Neural-network predictions for real and hypothetical materials

With ML-r2SCAN meta-GGA, we obtain for the (001) surface of LaNiCuGe2 (P4/nmm) an adsorption energy of Cl by r2SCAN of -2.28 eV.
With ML-r2SCAN meta-GGA, we obtain for the (001) surface of YPd3Ga (Pnma) an adsorption energy of OH by r2SCAN of -1.46 eV.
Calculations on the (0001) surface of MgNi5Pd42 (P-3m1) with an ML model of the study of adsorption in HSE06 (starting from r²SCAN's structures) yield an adsorption energy of H by HSE06 of -0.69 eV.
Calculations on the (111) surface of Mg3Pd20Si6 (Fm-3m) with an ML model of the study of adsorption in HSE06+D4 (starting from r²SCAN's structures) yield an adsorption energy of H by HSE06+D4 of -0.48 eV.
With ML-BEEF-vdW, on RPBE's structures, we obtain for the (100) surface of LaMnPd6 (Fm-3m) an adsorption energy of COOH by BEEF-vdW of -1.07 eV.
With ML-RPBE, we obtain for the (100) surface of Pd8Bi2Sb (C2/m) an adsorption energy of CO by RPBE of -1.11 eV.
Calculations on the (010) surface of Tb5SiPa5 (C2/m) with an ML model of the study of adsorption in HSE06+D4 (starting from r²SCAN's structures) yield an adsorption energy of H by HSE06+D4 of -1.12 eV.
Calculations on the (210) surface of Rh2Si (Pnma) with ML-RPBE yield an adsorption energy of S by RPBE of -1.39 eV.
With ML-RPBE, we obtain for the (21-31) surface of Ba4Cr6Ni10I5 (R3) an adsorption energy of O by RPBE of -1.04 eV.
Calculations on the (110) surface of CaPtGeSi (Cmcm) with ML-RPBE yield an adsorption energy of N by RPBE of -0.04 eV.
Calculations on the (103) surface of La5GaGeIr (I-4) with ML-r2SCAN meta-GGA yield an adsorption energy of OOH by r2SCAN of 1.09 eV.
Calculations on the (212) surface of V7Se8 (P-1) with an ML model of the study of adsorption in HSE06 (starting from r²SCAN's structures) yield an adsorption energy of S by HSE06 of -0.34 eV.
Calculations on the (110) surface of ScMgPdGa (F-43m) with ML-r2SCAN meta-GGA yield an adsorption energy of F by r2SCAN of -2.65 eV.
Calculations on the (130) surface of V3AuC (Cmcm) with ML-r2SCAN meta-GGA yield an adsorption energy of CO by r2SCAN of -2.35 eV.
Calculations on the (20-1) surface of Ti3NiGe3 (C2/m) with an ML model of the study of adsorption in HSE06 (starting from r²SCAN's structures) yield an adsorption energy of H by HSE06 of -0.58 eV.
Calculations on the (001) surface of ZrCu2Ge2 (I4/mmm) with an ML model of the study of adsorption in HSE06 (starting from r²SCAN's structures) yield an adsorption energy of H2O by HSE06 of -0.52 eV.